Machine-learning estimates, not calculations

Crystal, Method, Work of separation [J/m²]
hexagonal MoC(101̄0) on an α-Po(100) substrate, ML-estimated r2SCAN+rVV10, 1.08